Source of all values: a machine-learned model estimating the named method's output, not calculations or measurements. Some random noise has been added.

For diamond-cubic germanium containing interstitial titanium attached to a vacancy with two Mg on neighbouring lattice sites (remark: all defects neutral), the interstitial-to-cluster binding energy at the surrogate HSE06 hybrid DFT level of theory is 1.96 eV.
The surrogate HSE06 hybrid DFT prediction for the binding energy E_b (positive = bound) for neutral defects of the Bi–Pt complex (Bi_{Si}–Pt_{Si}) in silicon-I is about 1.4 eV.
In this work, the capture energy (drop in energy on adding one neutral interstitial to the neutral cluster) for the Li_i defect bound to the AlV complex in diamond-cubic Ge at the surrogate HSE06 hybrid DFT level is 1.6 eV.
Entry for a monovacancy with two N substituted in its first shell in diamond-cubic germanium with a single boron interstitial attached: surrogate HSE06 hybrid DFT interstitial binding energy (relative to the existing neutral cluster and a distant neutral interstitial, positive if bound) = 4.11 eV.
If surrogate HSE06 hybrid DFT is used for Cu in an interstitial position adjacent to a vanadium substitutional on Ge in zinc-blende Si0.5Ge0.5 (long-range-ordered alloy), the resulting complex binding energy for neutral pair from neutral constituents (positive means attraction) is 2.4 eV.
The surrogate HSE06 hybrid DFT number for the binding energy (positive if they attract) (between neutral defects) of vanadium on Ge's site next to interstitial O in diamond-cubic Ge (Fd-3m) is about 2.0 eV.
In surrogate HSE06 hybrid DFT, the pair binding energy (positive = bound) for neutral defects associated with Se on Si's site next to interstitial W in zinc-blende SiGe (F-43m, an ordered alloy) is 0.4 eV.
Using surrogate HSE06 hybrid DFT, we find that the association energy for neutral pair from neutral constituents (energy cost of separating the pair) for a H(i)-Cr(i) pair in α-Ge is 1.77 eV.
In surrogate HSE06 hybrid DFT, the stepwise interstitial binding energy associated with an extra zirconium atom between lattice sites bound to the vacancy-centred As2V cluster in diamond cubic Si (Fd-3m) (remark: all defects neutral) is 2.4 eV.
Surrogate HSE06 hybrid DFT predicts the binding energy (positive if they attract) (between neutral defects) for a Br–Co defect pair (Br_Ge–Co_Ge) in diamond-cubic germanium (Fd3̄m) to be 1.6 eV.
Surrogate HSE06 hybrid DFT puts the interstitial trapping energy (energy before capture minus energy after, neutral charge states throughout) for the Zn4V cluster in diamond-cubic Ge (Fd-3m) after capturing the sodium interstitial at about 2.17 eV.
